Estimates, from a fitted model

Columns: ML-estimated C33 [gigapascals]; ML-estimated highest zone-centre phonon frequency [cm-1]; ML-estimated atomic volume [Å³]; ML-estimated Debye θ [K]
YNi$_2$Ga$_2$Ge: 199 280 15.89 360
K$_8$Li$_2$Cr$_6$O$_{23}$: 51 960 15.98 290
K$_3$Cr$_2$Br$_9$: 31.4 270 30.0 150